Calculated results with some random noise added

HfO2 (Pca21), Al on Hf's site next to Zr on Hf's site / approximate DFT-HSE06 / binding energy (positive = bound) for neutral defects: -0.33 eV